Estimates for ideal, clean interfaces

crystal; theory; work of separation [J m⁻²]
hexagonal MgB2(10-10) with a 1T-PtTe2(0001) overlayer; ML-predicted r2SCAN+rVV10; 1.36
cubic Li2AgSb(100) with a cubic BaSnO3(100) overlayer; ML-predicted r2SCAN+rVV10; 2.13